Estimates from a network trained on simulations for materials that may not exist

Sr5Nb4O15 in P-3m1 by ML-DD-r2SCANH with spin-orbit coupling → predicted band gap 4.91 eV
C16H22N2O20P4Zn3 in P-1 by ML-HSE06 → predicted band gap 4.38 eV
Mg2Rh4Si3 in Cmce by ML-HSE06 → predicted band gap 0.00 eV
AgCoS2 in R-3m by ML-HSE06 → predicted band gap 1.54 eV
GdNbO3 in P21 by ML-HSE06 → predicted band gap 2.24 eV
Ta3In3Ni4Se18 in Pnma by ML-HSE06 → predicted band gap 0.33 eV
Al2TiTe5 in P-1 by ML-HSE06 → predicted band gap 0.37 eV
Ta7Te7WAu7O45 in Pna21 by ML-HSE06 → predicted band gap 2.66 eV
Ba7Ti(BO3)6 in R-3 by ML-HSE06 → predicted band gap 4.37 eV
Rb2CoCrSe4 in Fddd by ML-HSE06 → predicted band gap 0.91 eV
Rb2SrNb2O7 in P-1 by ML-HSE06 → predicted band gap 3.48 eV
Rb2NaAgSe2 in Ibam by ML-HSE06 → predicted band gap 2.11 eV
CrFe3O6 in P213 by ML-HSE06 → predicted band gap 2.88 eV
ZnSi2O2(PO4)2 in Fdd2 by ML-HSE06 → predicted band gap 6.96 eV
Ge(OH)Br in P-1 by ML-HSE06 → predicted band gap 3.74 eV
TiSiOF6 in P-1 by ML-HSE06 → predicted band gap 5.84 eV
GeSb4O7 in P-3m1 by ML-HSE06+D3 → predicted band gap 2.80 eV
PuMgSiSe in R-3m by ML-HSE06 → predicted band gap 0.03 eV
Pr6Gd4Ti3WO24 in Pc by ML-G0W0 with spin-orbit coupling (remark: 4f levels left out) → predicted band gap 4.81 eV
K2CuAsSe4 in I-4 by ML-HSE06 → predicted band gap 1.46 eV
CaAsF7 in P21/m by ML-HSE06 → predicted band gap 6.82 eV
Cs4CuAgP2 in P-6c2 by ML-DD-r2SCANH with spin-orbit coupling → predicted band gap 1.62 eV
Li5Cd14Fe6Ni3O28 in Cmc21 by ML-HSE06 → predicted band gap 1.74 eV
LaBr2F in R3m by ML-HSE06 → predicted band gap 5.06 eV
Y3ScC2Se2 in P3m1 by ML-HSE06 → predicted band gap 0.42 eV
AuCd2GaTe4 in I-4 by ML-DD-RSH-CAM with spin-orbit coupling → predicted band gap 0.87 eV
BaCdS2 in Pnma by ML-HSE06 → predicted band gap 2.58 eV
ordered In1.5Ga0.5O3 in R-3 by ML-DD-r2SCANH with spin-orbit coupling → predicted band gap 3.86 eV
Li2PdF4 in Cmce by ML-HSE06 → predicted band gap 3.43 eV
Li2CaF3 in P4/mmm by ML-HSE06 → predicted band gap 0.00 eV
Ba2NaGa2CoO7 in P222 by ML-HSE06 → predicted band gap 3.42 eV
ordered Na0.5Li1.5GeO3 in C2/m by ML-HSE06 → predicted band gap 6.08 eV